ML estimates for known or invented materials

When Y2Th2TeO10 (R-3m) is calculated with ML-DFT (r2SCAN), the B0 is 174 GPa.

We ran ML-HSE06 with spin–orbit coupling on AlAs0.8125P0.1875/In0.1875Al0.625Ga0.1875P on GaAs(110) (remark: this method failed a lab check) and found that its band offset VBM(first layer) − VBM(second layer) is 0.13 eV.